Approximate values: calculated results with some random noise added.

Going by approximate DFT (r2SCAN), the ΔE relative to the closest pair (lowest found, q = +2, d = 3.79 Å) for an In_Zn-F_O pair in wurtzite ZnO should be -0.24 eV.
In the approximate DFT (r2SCAN) description of N on C's site next to a vacancy of C in 4H-SiC (P63mc), the ΔE relative to the closest pair (lowest found, q = +1, d = 4.36 Å) is 0.11 eV.
For Mg on Al's site next to Ti on Al's site in α-Al2O3 (R-3c), approximate DFT (r2SCAN) gives the ΔE relative to the closest pair (lowest found, q = 0, d = 3.85 Å) as 0.01 eV.
At the approximate DFT (r2SCAN) level, the ΔE relative to the closest pair (lowest found, q = -4, d = 4.5 Å) for a Li_Ga-Li_Ga pair in wurtzite GaN (#186) (remark: Li_Ga–Li_Ga(-4) may not be converged) is -0.8 eV.
We consider F on O's site next to a vacancy of O in bixbyite In2O3 (Ia-3), for which the approximate DFT (r2SCAN) ΔE relative to the closest pair (lowest found, q = +3, d = 4.54 Å) is -0.06 eV.
Note on a Vac_La-N_O pair in rhombohedral perovskite LaAlO3: ΔE relative to the closest pair (lowest found, q = -4, d = 4.65 Å) with approximate DFT (r2SCAN) is -0.28 eV.
The short answer is that the approximate DFT (r2SCAN) ΔE relative to the closest pair (lowest found, q = +2, d = 3.85 Å) for a Sn_Si-S_Si pair in diamond cubic Si (#227) is 0.63 eV.
Note that the approximate DFT (r2SCAN) ΔE relative to the closest pair (lowest found, q = -1, d = 4.14 Å) for a Vac_O-Vac_Al pair in rhombohedral LaAlO3 is 1.06 eV.
For reference, the approximate DFT (r2SCAN) ΔE relative to the closest pair (lowest found, q = -1, d = 5.06 Å) for a Vac_S-Nb_W pair in tungstenite (WS2) (#194) is 0.15 eV.
Density functional theory with approximate DFT (r2SCAN) puts the ΔE relative to the closest pair (lowest found, q = 0, d = 4.34 Å) for a Zr_In-N_O pair in bixbyite In2O3 (#206) at 0.2 eV.
This section concerns a Sb_Sn-N_O pair in rutile SnO2 (#136), whose ΔE relative to the closest pair (lowest found, q = 0, d = 4.67 Å) in approximate DFT (r2SCAN) is 0.41 eV.
When a Vac_Zn-Vac_O pair in wurtzite ZnO (#186) is treated with approximate DFT (r2SCAN), the ΔE relative to the closest pair (lowest found, q = 0, d = 3.23 Å) is 1.2 eV.
In the approximate DFT (r2SCAN) description of a Ga_Ge-F_O pair in argutite (GeO2), the ΔE relative to the closest pair (lowest found, q = 0, d = 4.33 Å) is about 0.21 eV.
Approximate DFT (r2SCAN) ΔE relative to the closest pair (lowest found, q = +1, d = 2.95 Å) for As on C's site next to Si on C's site in C (Fd-3m): about -2.11 eV.
